These calculated values have been blurred a little, so none is exact.

Result for substitutional Sr on the Hf site next to substitutional Ti on the Hf site (Sr(Hf)–Ti(Hf)) in o-HfO₂ (Pca2₁, #29), approximate hybrid DFT (HSE06) level, metastable (−1/−2) level's depth below the conduction band minimum: 4.76 eV.
Our approximate hybrid DFT (HSE06) estimate of the pairing energy for neutral pair from neutral constituents (positive if bound) for substitutional Al on the Si site next to substitutional N on the C site (Al(Si)–N(C)) in beta-SiC (remark: Al_Si(0) may not be converged) is 3.6 eV.
According to approximate DFT (r2SCAN), the migration energy (Em) for three-dimensional transport for Caᵢ diffusion in cubic GaSb (F4̄3m, #216, zinc-blende, +2 charge state) equals 1.4 eV.
Result for single-layer HfSe₂ on a CoSi₂(111) electrode (remark: this method failed a lab check: a barrier's change between two contacts, against spectra), approximate r2SCAN+rVV10 with HSE06 band edges level, hole barrier height: about 0.85 eV.
Here the dopant energy at the interface relative to that in bulk InP for F as an interstitial at the interface of In0.5Ga0.5As on InP(001) (1.43×10¹⁴ per cm²) is given by approximate DFT (r2SCAN) as about -0.15 eV.
Next is a (101̄1) grain boundary in Ru with interstitial O at site 2, where approximate HSE06 (Ansatz, on a learned potential's structure, coarse mesh) puts the grain boundary segregation energy per defect at about -1.35 eV.
The table lists the approximate r2SCAN+rVV10 with HSE06 band edges VBO (InSe − SnSb₂Te₄) for the 2D heterostructure SnSb₂Te₄/InSe (remark: this method failed a lab check: barrier for holes) as about -1.84 eV.
Result for substitutional Si on the Sc site (Si(Sc)) in C-type Sc₂O₃, approximate hybrid DFT (HSE06) level, (+1/−1) level's depth below the conduction band minimum: -0.2 eV.
Property: electron barrier height; system: Ag(001) on a MgSiN₂(100) substrate; approximate r2SCAN+rVV10 with HSE06 band edges value: about 3.20 eV.
